Ba9Ca3As2P4O27 (P-3m1) was studied in ML-DFT-r2SCAN, where its hole mass equals 5.1 m_e.